formula & symmetry & case & method & remark & result \\
\hline
monoclinic ordered Ge0.5Si2.5P2 & C2/m, monoclinic & - & ML-HSE06 & - & predicted band gap 1.24 eV \\
rhombohedral ordered Cd0.8Zn0.2Se & R3m, rhombohedral & - & ML-HSE06+D3 & - & predicted band gap 1.59 eV \\
a-Hf–Zr–Nb–Y–O (12.7 at.% Hf, 9.4 at.% Zr, 7.5 at.% Nb, 2.9 at.% Y and 67.4 at.% O) & - & - & ML-r2SCAN+rVV10 & a learned potential made the glass & density 6.79 g/cm³ \\
orthorhombic AlSiP3 & Pnma, orthorhombic & T = 300 K & ML-r2SCAN & - & isotopically pure lattice thermal conductivity 11.3 W/(m K) \\
rhombohedral AgPu2LiO8 & R-3, rhombohedral & oxygen self-interstitial & ML-r2SCAN with HSE06 band edges & further charges may be stable & transition level above valence band (0/-1) 1.49 eV \\
KPaGeO5 & P-421m & - & ML-r2SCAN & - & hole mass 2.77 m_e \\
SrTiO3–BiAl0.75Ga0.25O3 heterointerface, coherently strained to (001)-oriented SrTiO3 & - & - & an ML model of a dielectric-dependent hybrid with spin–orbit coupling & this method failed a lab check & electron barrier from the first layer into the second -0.07 eV \\
Y2MnPdC & P4/mmm & - & ML-r2SCAN & - & plasma frequency 3.29 eV \\